Estimated by a model fitted to DFT

estimated HSE06 gives the Fe–Na complex (Fe_Al–Na_Al) in wurtzite AlN (remark: shallow levels aren't counted) a transition level above valence band (-2/-3) of 4.61 eV.

surrogate HSE06 predicts that a vacancy of Be next to interstitial Cu in wurtzite BeO [P63mc] (remark: shallow levels aren't counted) has a transition level above valence band (+2/+1) of 0.36 eV.

ML-predicted HSE06 gives the C–S complex (C_O–S_O) in monoclinic ordered Hf0.5Zr0.5O2 [No. 7] (compositionally ordered alloy) (remark: shallow levels aren't counted) a transition level above valence band (+8/+6) of 1.16 eV.

ML-estimated HSE06 predicts that the Ta–Ti complex (Ta_Zr–Ti_Zr) in monoclinic O2Zr (remark: shallow levels aren't counted) has a transition level above valence band (+2/+1) of 0.21 eV.

estimated HSE06 predicts that As on Si's site next to interstitial Cu in 4H-SiC [P63mc] (remark: shallow levels aren't counted) has a transition level above valence band (+1/0) of 2.12 eV.

ML-predicted HSE06 gives the N–F complex (N_O–F_i) in ferroelectric orthorhombic HfO2 (remark: shallow levels aren't counted) a transition level above valence band (+3/+2) of 1.51 eV.

ML-estimated HSE06 gives the C–Te complex (C_Zn–Te_O) in wurtzite OZn [No. 186] (remark: shallow levels aren't counted) a transition level above valence band (+2/0) of 2.16 eV.

estimated HSE06 gives the Ti–Ti complex (Ti_Ga–Ti_Ga) in β-Ga2O3 [No. 12] (remark: shallow levels aren't counted) a transition level above valence band (+2/+1) of 3.11 eV.

surrogate HSE06 gives the Mo–P complex (Mo_In–P_O) in bixbyite In2O3 [No. 206] (remark: shallow levels aren't counted) a transition level above valence band (+5/+4) of 0.74 eV.

estimated HSE06 predicts that the O–Sc complex (O_N–Sc_B) in h-BN [No. 194] (remark: shallow levels aren't counted) has a transition level above valence band (+1/0) of 3.57 eV.

ML-predicted HSE06 gives S on N's site next to Y on Si's site in beta-Si3N4 [P63/m] (remark: shallow levels aren't counted) a transition level above valence band (+1/0) of 0.58 eV.

ML-HSE06 gives Re on Cu's site next to interstitial N in Cu2O [Pn-3m] (remark: shallow levels aren't counted) a transition level above valence band (+1/0) of 1.37 eV.

ML-estimated HSE06 gives the complex formed by a Na interstitial defect and a vanadium interstitial defect in diamond cubic Si [No. 227] (remark: shallow levels aren't counted) a transition level above valence band (+2/+1) of 0.57 eV.

ML-HSE06 predicts that the Mg–Sn complex (Mg_Ga–Sn_Ga) in monoclinic GaInO4Zn [No. 10] (compositionally ordered alloy) (remark: shallow levels aren't counted) has a transition level above valence band (+1/0) of 0.07 eV.

ML-predicted HSE06 predicts that Be on W's site next to Sr on W's site in 2H-WSe2 [P63/mmc] (remark: shallow levels aren't counted) has a transition level above valence band (0/-1) of 0.59 eV.

ML-predicted HSE06 gives the Y–Be complex (Y_Al–Be_i) in α-Al2O3 [No. 167] (remark: shallow levels aren't counted) a transition level above valence band (-1/-2) of 8.07 eV.